The numbers that follow are not calculations or measurements: all are machine-learned estimates of what the specified method would give. Some random noise has been added.

Based on estimated HSE06, the binding energy (cost of moving the two defects far apart, all species neutral) for an interstitial Nb atom and the Nb_i defect in adjacent positions in the zinc-blende BAs lattice is estimated at 1.6 eV.
The neutral binding energy (referenced to the two isolated neutral defects, positive if pairing is favoured) that estimated HSE06 assigns to the Cl_i defect adjacent to interstitial Cl in HfSiO4 (I41/amd) is about 2.49 eV.
Based on estimated r2SCAN, the relaxed work of separation (cost per unit area of detaching the film, with the impurity on the more favourable face) for Pd2Si(10-11) (Fe2P structure) coated with Mo(110), with a sheet density of 9.4e14 Mg atoms per cm² at the boundary (remark: not checked against measurements) is estimated at 2.4 J/m².
At the estimated r2SCAN level, the relaxed work of adhesion for In(101) on β-YF3-type YF3(111) with an amount of Cl equivalent to 1.31 ML between them (remark: not checked against measurements) is about 0.1 J/m2.
Estimated HSE06 predicts the interstitial binding energy (relative to the existing neutral cluster and a distant neutral interstitial, positive if bound) for an interstitial Ni atom added to a dopant-vacancy complex of composition Se3V in silicon to be 1.25 eV.
